Estimated by a model fitted to DFT

Calculations on P-6m2 MoP(10-10) on Pnma YScO3(001) with ML-predicted r2SCAN+rVV10 (remark: this method failed a lab check: work of separation) yield a work of separation of 1.2 J/m².

With ML-predicted r2SCAN+rVV10, we obtain for hexagonal Ti2InN(10-10)/chalcopyrite AgAlTe2(101) (remark: this method failed a lab check: work of separation) a work of separation of 0.9 J/m².

With ML-predicted r2SCAN+rVV10, we obtain for tetragonal V5Si3(101)/orthorhombic SrCaSn(100) (remark: this method failed a lab check: work of separation) a work of separation of 1.8 J/m².

Calculations on anti-ThCr2Si2-type Gd2BiO2(103)/hexagonal Tc(10-10) with ML-predicted r2SCAN+rVV10 yield a work of separation of 2.5 J/m².

With ML-predicted r2SCAN+rVV10, we obtain for orthorhombic PbZrO3(001)/tetragonal ThOSe(001) a work of separation of 0.8 J/m².

With ML-predicted r2SCAN+rVV10, we obtain for the Ir(111)/NbC(001) interface (remark: this method has passed no lab check, and failed one on pairs that react) a work of separation of 3.5 J/m².

Calculations on the Pb(001)/Ti-terminated Ti2SnC(0001) interface with ML-predicted r2SCAN+rVV10 (remark: this method has passed no lab check, and failed one on pairs that react) yield a work of separation of 2.5 J/m².

With ML-predicted r2SCAN+rVV10, we obtain for cubic TbHg(111)/CsCl-type HoHg(110) a work of separation of 2.2 J/m².

With ML-predicted r2SCAN+rVV10, we obtain for orthorhombic BaCO3(001)/tetragonal SrWO4(101) a work of separation of 0.9 J/m².

With ML-predicted r2SCAN+rVV10, we obtain for Ir(111) on TaN-ended Ta2N(−12−11) (ε-Fe2N structure) (remark: this method has passed no lab check, and failed one on pairs that react) a work of separation of 5.2 J/m².

Calculations on orthorhombic Ni2Ge(100)/cubic Co2MnSi(111) with ML-predicted r2SCAN+rVV10 yield a work of separation of 4.3 J/m².

Calculations on Fd-3m LaRu2(110) on Fd-3m TiW(110) [bcc (110)] with ML-predicted r2SCAN+rVV10 yield a work of separation of 4.6 J/m².

With ML-predicted r2SCAN+rVV10, we obtain for hexagonal Yb3Si5(10-11)/tetragonal BaTe3(101) (remark: this method failed a lab check: work of separation) a work of separation of 1.5 J/m².

With ML-predicted r2SCAN+rVV10, we obtain for A15 Nb3Au(100)/orthorhombic antiperovskite Sr3SiO(010) (remark: this method failed a lab check: work of separation) a work of separation of 2 J/m².

Calculations on bcc K(100)/hexagonal YB2(10-11) with ML-predicted r2SCAN+rVV10 yield a work of separation of 0.7 J/m².

With ML-predicted r2SCAN+rVV10, we obtain for cubic ScPt3(110)/orthorhombic YGe(010) a work of separation of 4.1 J/m².

Calculations on PuBr3-type DyCl3(010)/hexagonal SrCuAs(10-12) with ML-predicted r2SCAN+rVV10 yield a work of separation of 0.6 J/m².

Calculations on fcc Al(100)/tetragonal Pt3Ge(101) with ML-predicted r2SCAN+rVV10 yield a work of separation of 3.7 J/m².

Calculations on tetragonal MgF2(100)/2H-AgAlO2(10-10) with ML-predicted r2SCAN+rVV10 yield a work of separation of 0.4 J/m².

With ML-predicted r2SCAN+rVV10, we obtain for P-3m1 Ti2O(0001) on R3m RbIO3(11-20) (remark: this method failed a lab check: work of separation) a work of separation of 6.9 J/m².

Calculations on cubic VH2(110)/γ-Sr2GeSe4(100) with ML-predicted r2SCAN+rVV10 (remark: this method failed a lab check: work of separation) yield a work of separation of 0.8 J/m².

With ML-predicted r2SCAN+rVV10, we obtain for I4/mmm HfH2(101) on Fm-3m LaN(100) (remark: this method failed a lab check: work of separation) a work of separation of 1.4 J/m².

With ML-predicted r2SCAN+rVV10, we obtain for C2/m Hf2Te(001) on C2/m AlNbO4(20-1) (remark: this method failed a lab check: work of separation) a work of separation of 1.1 J/m².

Calculations on tetragonal AgGaS2(101)/orthorhombic BaMgF4(010) with ML-predicted r2SCAN+rVV10 yield a work of separation of 0.3 J/m².

With ML-predicted r2SCAN+rVV10, we obtain for tetragonal V5Si3(110)/cubic PtSn2(110) a work of separation of 2.7 J/m².

Calculations on Pm-3m NdB6(111) on Pm-3m VTc(100) with ML-predicted r2SCAN+rVV10 yield a work of separation of 3.7 J/m².

Calculations on AuCu3-type TmIn3(110)/monoclinic SrGa4O7(001) with ML-predicted r2SCAN+rVV10 (remark: this method failed a lab check: work of separation) yield a work of separation of 2.1 J/m².

Calculations on cubic LaNi2(111)/rhombohedral Ca2PI(0001) with ML-predicted r2SCAN+rVV10 (remark: this method failed a lab check: work of separation) yield a work of separation of 0.5 J/m².

With ML-predicted r2SCAN+rVV10, we obtain for F-43m InP(111)B on R3m Sb2TeSe2(0001) a work of separation of 0.3 J/m².

With ML-predicted r2SCAN+rVV10, we obtain for fcc Co(110)/tetragonal ZrS(001) a work of separation of 2.2 J/m².

With ML-predicted r2SCAN+rVV10, we obtain for β-Ta2N(0001)/α-Mg3Sb2(0001) (remark: this method failed a lab check: work of separation) a work of separation of 2.3 J/m².

Calculations on tetragonal TiAl3(001)/defect chalcopyrite ZnAl2Se4(100) with ML-predicted r2SCAN+rVV10 (remark: this method failed a lab check: work of separation) yield a work of separation of 1.3 J/m².